Surrogate-model predictions (not simulated directly):

## KLaIn4I8 [P-43m]
ML-r2SCAN results
energy of cohesion: 2.76 eV/atom

## orthorhombic thallium carbide (Tl2C3) [Immm]
ML-r2SCAN results
energy of cohesion: 5.06 eV/atom

## tetragonal ordered ScTlZn2Te3.5Se0.5 [I-42m]
ML-r²SCAN+rVV10 results
energy of cohesion: 3.21 eV/atom

## cubic titanium chromium arsenide (Ti15CrAs16) [Im-3m]
ML-r2SCAN results
energy of cohesion: 4.71 eV/atom

## Ba2Al3Si [Pmm2]
ML-r2SCAN results
energy of cohesion: 3.64 eV/atom

## cubic Pd-Tc-Sn compound Pd2TcSn [F-43m]
ML-r2SCAN results
energy of cohesion: 4.50 eV/atom

## tetragonal Ta-V-Ga compound Ta2VGa2 [P4/mbm]
ML-r2SCAN results
energy of cohesion: 5.57 eV/atom

## orthorhombic palladium rhodium selenide (Pd2RhSe) [Fmmm]
ML-r2SCAN results
energy of cohesion: 4.14 eV/atom

## rhombohedral Cd4KSbGe2 [R-3m]
ML-r²SCAN+rVV10 results
energy of cohesion: 2.18 eV/atom

## orthorhombic titanium lead tungsten sulfide (Ti7PbW3S28) [Amm2]
ML-r²SCAN+rVV10 results
energy of cohesion: 4.79 eV/atom

## Ni4Zn3Sn [C2/m]
ML-r2SCAN results
energy of cohesion: 3.44 eV/atom

## monoclinic strontium scandium niobium sulfide (SrScNbS3) [C2/m]
ML-r²SCAN+rVV10 results
energy of cohesion: 5.59 eV/atom

## SrCaTa2O7 [Pnma]
ML-r2SCAN results
energy of cohesion: 6.95 eV/atom

## tetragonal tin neodymium sulfide (Sn4NdS5) [I4/mmm]
ML-r2SCAN results
energy of cohesion: 4.03 eV/atom

## Cu2MgAl3PS5 [P-4m2]
ML-r2SCAN results
energy of cohesion: 4.24 eV/atom

## monoclinic Ti6Hf6Mg2CaLi18N24 [C2/m]
ML-r2SCAN results
energy of cohesion: 5.18 eV/atom

## tetragonal La-Al-Zn compound La5Al4Zn4 [I4/m]
ML-r2SCAN results
energy of cohesion: 3.43 eV/atom

## LiCdInF6 [P42nm]
ML-r2SCAN results
energy of cohesion: 3.88 eV/atom

## orthorhombic Sc-Pt-Al compound ScPtAl4 [Cmcm]
ML-r2SCAN results
energy of cohesion: 4.71 eV/atom

## hexagonal Sc9B2N8 [P-6m2]
ML-r2SCAN results
energy of cohesion: 6.50 eV/atom

## monoclinic lanthanum copper fluoride (LaCu2F8) [C2]
ML-r²SCAN+rVV10 results
energy of cohesion: 4.51 eV/atom

## orthorhombic GaLa4Sb6Te13 [Cmmm]
ML-r²SCAN+rVV10 results
energy of cohesion: 3.68 eV/atom

## monoclinic MoReZn8ZrHf [Pm]
ML-r2SCAN results
energy of cohesion: 3.27 eV/atom

## monoclinic MgTh4As6O24 [C2]
ML-r2SCAN results
energy of cohesion: 5.59 eV/atom

## monoclinic Ba-Rh-Cu-Ag compound Ba2RhCu6Ag [C2/m]
ML-r2SCAN results
energy of cohesion: 3.60 eV/atom

## Zn2V2O7 [P-1]
ML-r2SCAN results
energy of cohesion: 5.13 eV/atom

## monoclinic Ga-Ir compound Ga3Ir7 [C2/m]
ML-r2SCAN results
energy of cohesion: 6.03 eV/atom

## orthorhombic potassium sodium lutetium phosphide (K2NaLuP2) [Ibam]
ML-r²SCAN+rVV10 results
energy of cohesion: 3.31 eV/atom

## Y6RuN6F2 [R-3m]
ML-r²SCAN+rVV10 results
energy of cohesion: 6.43 eV/atom

## rhombohedral gold copper sulfide (AuCu3S3) [R-3]
ML-r2SCAN results
energy of cohesion: 3.60 eV/atom

## orthorhombic barium mercury phosphide (Ba2HgP2) [Cmc21]
ML-r²SCAN+rVV10 results
energy of cohesion: 3.49 eV/atom

## cubic Ba-Sr-Zn-Pd compound BaSrZnPd [F-43m]
ML-r2SCAN results
energy of cohesion: 2.67 eV/atom